Estimates for ideal, clean interfaces

Pm-3m FeRh(100) on Pnma CaTiO3(001) by ML-r²SCAN+rVV10 (remark: this method failed a lab check: work of separation) -> ideal work of separation 2.17 J m-2
Zr$_2$Si(101) with a Nb$_3$Au(100) overlayer by ML-r²SCAN+rVV10 -> ideal work of separation 3.87 J m-2
Ru(0001) with a HfH$_2$(112) overlayer by ML-r²SCAN+rVV10 -> ideal work of separation 3.6 J m-2
Dy$_2$O$_2$Te(101) with an Al(100) overlayer by ML-r²SCAN+rVV10 (remark: this method failed a lab check: work of separation) -> ideal work of separation 1.04 J m-2